A fitted model's guesses for possibly hypothetical materials (not calculations)

According to ML-DFT (r2SCAN), ZrZnGe₂ (P4/nmm, #129) has a formation enthalpy of -0.5 eV/atom.

According to ML-r2SCAN+rVV10, W₄Cu₈O₄S₇ (I4/mmm, #139) has a formation enthalpy of -0.7 eV/atom.

According to ML-DFT (r2SCAN), LaCo2GeB (I4mm) has a formation enthalpy of -0.5 eV/atom.

At the ML-r2SCAN+rVV10 level, ordered ZnTe₀.₂₅S₀.₇₅ (Pmn2₁, #31) shows a formation enthalpy of -0.8 eV/atom.